A fitted model's guesses for possibly hypothetical materials

According to ML-r²SCAN+rVV10 with HSE06 band edges, the LaOF(001)/ZnTe(110) interface has a valence band discontinuity ΔE_v (positive if higher in the film) of -2.49 eV.
At the ML-r²SCAN+rVV10 with HSE06 band edges level, the B6O(0001)/BaSnO3(110) interface, lattice match 3 shows a valence band discontinuity ΔE_v (positive if higher in the film) of 1.25 eV.
At the ML-r²SCAN+rVV10 with HSE06 band edges level, the PrAlO3(10-14)/HgCdTe2(001) [zincblende (100)] interface (remark: 4f levels left out) shows a valence band discontinuity ΔE_v (positive if higher in the film) of -2.78 eV.
At the ML-r²SCAN+rVV10 with HSE06 band edges level, Pnma LaInO3(100) on I-42d CuInS2(101) shows a valence band discontinuity ΔE_v (positive if higher in the film) of -2.11 eV.
At the ML-r²SCAN+rVV10 with HSE06 band edges level, the Ar(100)/Ga2AsP(100) [zincblende (110)] interface shows a valence band discontinuity ΔE_v (positive if higher in the film) of -5.83 eV.
At the ML-r²SCAN+rVV10 with HSE06 band edges level, I-42d ZnGeP2(110) on P42/mnm SnO2(110) shows a valence band discontinuity ΔE_v (positive if higher in the film) of 2.55 eV.
According to ML-r²SCAN+rVV10 with HSE06 band edges, Pm-3m SrTiO3(100) on P63/mmc MoTe2(0001), fit 2 has a valence band discontinuity ΔE_v (positive if higher in the film) of -1.55 eV.
According to ML-r²SCAN+rVV10 with HSE06 band edges, the SrO(100)/cubic LaAlO3(110) interface has a valence band discontinuity ΔE_v (positive if higher in the film) of 1.26 eV.
According to ML-r²SCAN+rVV10 with HSE06 band edges, the Xe(110)/rhombohedral InSe(0001) interface has a valence band discontinuity ΔE_v (positive if higher in the film) of -2.40 eV.
According to ML-r²SCAN+rVV10 with HSE06 band edges, the Xe(111)/Zn2SnO4(010) [spinel (110)] interface, lattice match 2 has a valence band discontinuity ΔE_v (positive if higher in the film) of -1.62 eV.
At the ML-r²SCAN+rVV10 with HSE06 band edges level, the hexagonal GaN(0001)A/Gd3NbO7(010) interface (remark: 4f levels left out) shows a valence band discontinuity ΔE_v (positive if higher in the film) of -0.15 eV.
According to ML-r²SCAN+rVV10 with HSE06 band edges, the ZnTiO3(0001)/InP(111)B interface has a valence band discontinuity ΔE_v (positive if higher in the film) of -2.31 eV.